Approximate values from a learned model for real and hypothetical materials:

When a BiF10HfNa2Rb(210) slab (space group C2, #5) (from the bulk band edges) is calculated with ML-r2SCAN, the ionization energy is 7.9 eV.
When VMoRu4 (space group I4mm) is calculated with ML-r2SCAN, the E_form is -0.1 eV per atom.
We ran ML-r2SCAN on LiSi8Te16TiW3 (space group P63/mmc, #194) and found that its predicted electronic band gap is 0.0 eV.
When a-SiO2/(Ag,In)Ox/a-HfO2 (Ag:In = 75:25 in the interlayer) is calculated with ML-r2SCAN (remark: a learned potential made the glass; this method failed a lab check; the HfO2 is largely crystalline), the ΔVth is -0.81 V.